Au1 Gd2 Ge2 (space group P4/mbm) by ML-r2SCAN -> second-order elastic constant C11 134 GPa
Hg3LaMn2O8 (space group Amm2) by ML-r2SCAN+U -> second-order elastic constant C11 221 GPa
Ca1 O9 Si3 Sr2 (space group P2_12_12_1) by ML-r2SCAN -> second-order elastic constant C11 137 GPa
Ge24 Na1 Pd2 Sc5 (space group I-43m) by ML-r2SCAN -> second-order elastic constant C11 134 GPa
Al1 Ge5 Mn1 (space group P4/mmm) by ML-r2SCAN -> second-order elastic constant C11 126 GPa
O6 Sc2 U1 (space group P2/c) by ML-r2SCAN -> second-order elastic constant C11 249 GPa
Ag5 B1 Pd2 Pt2 Y6 (space group P321) by ML-r2SCAN -> second-order elastic constant C11 126 GPa
In3 Ir2 Mg3 Pd1 (space group P-62m) by ML-r2SCAN -> second-order elastic constant C11 192 GPa
ordered Al0.8In1.2Ir3Pt3 (space group Pc) by ML-r2SCAN -> second-order elastic constant C11 393 GPa
La1 Rh2 Sn1 (space group P6_3/mmc) by ML-r2SCAN -> second-order elastic constant C11 171 GPa
Ir1 Mo2 Ni3 P1 Ti4 (space group R-3m) by ML-r2SCAN -> second-order elastic constant C11 352 GPa
C1 Mg1 Zr3 (space group Cmcm) by ML-r2SCAN -> second-order elastic constant C11 196 GPa
Bi2 Cl7 Rb1 (space group P-1) by ML-r2SCAN+rVV10 -> second-order elastic constant C11 28 GPa
Sb2 Se2 Tc3 (space group R-3m) by ML-r2SCAN -> second-order elastic constant C11 176 GPa
As4 Mn3 O14 (space group P1) by ML-r2SCAN+U -> second-order elastic constant C11 120 GPa
Co7 F45 Na1 Ru7 (space group Cmc2_1) by ML-r2SCAN -> second-order elastic constant C11 78 GPa
Pr9Y2Ga2Mo5Cl9O30 (space group P63/m) by ML-r2SCAN -> second-order elastic constant C11 156 GPa
Ga2 Hf1 (space group Fd-3m) by ML-r2SCAN -> second-order elastic constant C11 233 GPa
Co2 In1 Zn3 (space group P4/mmm) by ML-r2SCAN -> second-order elastic constant C11 161 GPa
LaYMg (space group I4mm) by ML-r2SCAN -> second-order elastic constant C11 56 GPa
Ni1 Rh3 Ti4 (space group P4/mmm) by ML-r2SCAN -> second-order elastic constant C11 267 GPa
Rh5 Sc1 Ti4 (space group P4/mmm) by ML-r2SCAN -> second-order elastic constant C11 232 GPa
Al9 Ca3 Zn2 (space group Immm) by ML-r2SCAN -> second-order elastic constant C11 118 GPa
Ba7 Ca1 N3 (space group P3m1) by ML-r2SCAN+rVV10 -> second-order elastic constant C11 35 GPa
Ag6 Ba1 Sr12 (space group Im-3) by ML-r2SCAN -> second-order elastic constant C11 27 GPa
Ag1 Cu4 Ni8 Rh8 Sc9 (space group C2/m) by ML-r2SCAN -> second-order elastic constant C11 232 GPa
Ag1 Ga4 O2 (space group Pmc2_1) by ML-r2SCAN -> second-order elastic constant C11 128 GPa
Ba2 Ge1 I6 O18 (space group R-3) by ML-r2SCAN -> second-order elastic constant C11 82 GPa
Ni1 Ru1 Sc1 Y1 (space group P4mm) by ML-r2SCAN -> second-order elastic constant C11 216 GPa
Ag1 Ba2 Fe3 Ge4 (space group P-4m2) by ML-r2SCAN -> second-order elastic constant C11 114 GPa
P1 Se4 Sr5 (space group I4/mmm) by ML-r2SCAN+rVV10 -> second-order elastic constant C11 83 GPa
Ga1 Ir3 Mg2 (space group Pmm2) by ML-r2SCAN -> second-order elastic constant C11 304 GPa